About these data: all values are estimated by a machine-learned model of the named method and are neither calculated nor measured. Some random noise has been added.

For the E_bind (neutral defects, positive if bound) for Co in an interstitial position complexed with Cr in an interstitial position in sinoite (disilicon dinitride oxide), the surrogate HSE06 value is 2.72 eV.
For the Fe(i)-H(N) associate in zinc blende BN, the pairing energy for neutral pair from neutral constituents (energy released on pairing) expected from surrogate HSE06 is 5.9 eV.
Modelling Be-site Au adjacent to interstitial Ag in wurtzite BeO (P63mc) with surrogate HSE06, one finds that the pairing energy for neutral defects (energy released on pairing) is about 5.5 eV.
Surrogate HSE06 predicts the binding energy E_b (neutral defects, positive if bound) for a sodium interstitial defect adjacent to a sodium atom occupying an indium lattice site in zincblende indium(III) phosphide to be 2.1 eV.
With exchange and correlation described by surrogate HSE06, the pairing energy (energy cost of separating the pair) for neutral defects for a B–Bi defect pair (B$_{Ti}$–Bi$_{O}$) in rutile titanium(IV) oxide is 4.0 eV.
Based on surrogate HSE06, the complex binding energy for neutral defects (energy cost of separating the pair) for the (Ti_Sn + Sb_O) complex in rutile SnO2 (P4_2/mnm) is estimated at about -0.11 eV.
Result for an In monovacancy neighboring a substitutional Ni impurity at the Ga site in CuAu-type In0.5Ga0.5As (modeled as an ordered alloy), surrogate HSE06 level, complex binding energy (energy released on pairing) for neutral pair from neutral constituents: about -0.18 eV.
What does surrogate HSE06 give for the binding energy of the complex (energy released on pairing) for neutral pair from neutral constituents of As on Si's site next to interstitial Li in 3C-SiC (F-43m)? 0.88 eV.
For a system consisting of the (Pt_i + Au_i) complex in tetragonal STO (I4/mcm), the surrogate HSE06 binding energy (neutral pair from neutral constituents, energy released on pairing) is 1.90 eV.
Density functional theory with surrogate HSE06 puts the binding energy (positive if they attract) (between neutral defects) for Si on O's site next to interstitial Zr in rutile SnO2 (P42/mnm) at about -0.5 eV.
Surrogate HSE06 puts the pairing energy (neutral pair from neutral constituents, positive = bound) for the complex formed by interstitial palladium and an aluminum-for-gallium substitution in gallium antimonide at 0.6 eV.
Question: For a pair made of interstitial Na and Sn incorporated on the Si sublattice in beta-Si₃N₄, what is the E_b (neutral pair from neutral constituents, energy cost of separating the pair) in surrogate HSE06? Answer: 0.92 eV.
